Within ML-DFT (r2SCAN), melt-quenched amorphous SiLaOx (Si:La = 86:14) (remark: a learned potential made the glass) is found to have a dielectric constant κ (static) of 5.91.